Machine-learning estimates, not calculations

cubic ZrRh3(100) on a hexagonal PtSn(10-10) substrate / estimated r2SCAN+rVV10 / work of separation: 2.98 J/m²
Fm-3m TiN(100) on Pnnm Ti2Se(100) / estimated r2SCAN+rVV10 / work of separation: 2.02 J/m²
cubic ZrRh3(110) on a tetragonal SnO2(110) substrate / estimated r2SCAN+rVV10 (remark: this method failed a lab check: work of separation) / work of separation: 2.33 J/m²
cubic V3Sb(111) on a tetragonal NbP(101) substrate / estimated r2SCAN+rVV10 / work of separation: 4.09 J/m²
monoclinic TaON(100) on an orthorhombic CaSO4(010) substrate / estimated r2SCAN+rVV10 / work of separation: 1.04 J/m²
cubic ScPt(110) on a monoclinic In2Ge2O7(010) substrate / estimated r2SCAN+rVV10 (remark: this method failed a lab check: work of separation) / work of separation: 2.74 J/m²
cubic MgSc2S4(110) on a cubic K2S(110) substrate / estimated r2SCAN+rVV10 / work of separation: 0.73 J/m²
P63/mmc Sr(10-10) on Fm-3m TaN(100) / estimated r2SCAN+rVV10 / work of separation: 1.08 J/m²
I-42m NiSi3P4(100) on Fm-3m SrO(100) / estimated r2SCAN+rVV10 / work of separation: 0.44 J/m²
hexagonal PtSb(10-10) on a tetragonal AgAlSe2(101) substrate / estimated r2SCAN+rVV10 (remark: this method failed a lab check: work of separation) / work of separation: 0.62 J/m²
TaN(11-20) (P-62m) on a cubic Fe(100) substrate / estimated r2SCAN+rVV10 / work of separation: 3.86 J/m²
tetragonal TiH2(112) on a trigonal Te(10-10) substrate / estimated r2SCAN+rVV10 (remark: this method failed a lab check: work of separation) / work of separation: 1.3 J/m²
cubic CoSi2(110) on a cubic SrN2O6(110) substrate / estimated r2SCAN+rVV10 (remark: this method failed a lab check: work of separation) / work of separation: 1.31 J/m²
tetragonal LuPO4(100) on a tetragonal Bi2O2Te(112) substrate / estimated r2SCAN+rVV10 / work of separation: 0.69 J/m²
hexagonal NbN(10-10) on a cubic YSb(100) substrate / estimated r2SCAN+rVV10 / work of separation: 1.16 J/m²
Fm-3m Au(100) on P6/mmm TiB2(10-12) / estimated r2SCAN+rVV10 / work of separation: 3.28 J/m²
Fm-3m NiSi2(110) on Pm-3m Ba3SnO(110) / estimated r2SCAN+rVV10 / work of separation: 1.21 J/m²
cubic HoTl(111) on a tetragonal BaHBr(001) substrate / estimated r2SCAN+rVV10 (remark: this method failed a lab check: work of separation) / work of separation: 0.53 J/m²
hexagonal YCu5(0001) on a tetragonal BaSe3(100) substrate / estimated r2SCAN+rVV10 (remark: this method failed a lab check: work of separation) / work of separation: 2.72 J/m²
cubic LaMg(111) on a cubic PbTiO3(110) substrate / estimated r2SCAN+rVV10 (remark: this method failed a lab check: work of separation) / work of separation: 2.44 J/m²
orthorhombic PtGe2(101) on a cubic Li(100) substrate / estimated r2SCAN+rVV10 / work of separation: 2.18 J/m²
Pm-3m SrMg(100) on P21/c MoO2(010) / estimated r2SCAN+rVV10 / work of separation: 2.37 J/m²
cubic ZrIr3(100) on a cubic YPtSb(110) substrate / estimated r2SCAN+rVV10 (remark: this method failed a lab check: work of separation) / work of separation: 3.43 J/m²
cubic LaS(100) on a tetragonal BaS3(001) substrate / estimated r2SCAN+rVV10 (remark: this method failed a lab check: work of separation) / work of separation: 1.83 J/m²
Cmme Pb2OClF(010) on P4/nmm BaZrN2(001) / estimated r2SCAN+rVV10 / work of separation: 0.43 J/m²
tetragonal La2BiO2(101) on a cubic FeCo(110) substrate / estimated r2SCAN+rVV10 / work of separation: 2.09 J/m²
tetragonal Pt2Si(101) on a cubic Nb(110) substrate / estimated r2SCAN+rVV10 / work of separation: 3.86 J/m²
hexagonal NbN(10-10) on a trigonal PtSe2(0001) substrate / estimated r2SCAN+rVV10 / work of separation: 0.38 J/m²
orthorhombic CoB(110) on a cubic HfRu(111) substrate / estimated r2SCAN+rVV10 / work of separation: 5.26 J/m²
orthorhombic ScGe(111) on a hexagonal GaN(11-20) substrate / estimated r2SCAN+rVV10 (remark: this method failed a lab check: work of separation) / work of separation: 2.16 J/m²
cubic BN(100) on an orthorhombic CsCuO(100) substrate / estimated r2SCAN+rVV10 / work of separation: 1.23 J/m²
orthorhombic Mo2C(010) on a cubic Mo(110) substrate / estimated r2SCAN+rVV10 / work of separation: 5.18 J/m²